Neural-network predictions for materials that may not exist.

We ran ML-DFT-r2SCAN on the (111) surface plane of NaCuCO3 [Ibca] and found that its ionization energy is 4.36 eV. When amorphous Al74B21Zr5 is calculated with ML-DFT-r2SCAN (remark: a learned potential made the glass), the density is 3.56 g/cm³. We ran ML-DFT-r2SCAN on Zr2TiO3N2 [Cmc21] and found that its estimated VBM–CBM gap is 2.52 eV. We ran ML-DFT-r2SCAN on Al2In3Cu4S9 [C2/c] and found that its optical dielectric constant calculated with r2SCAN is 7.97.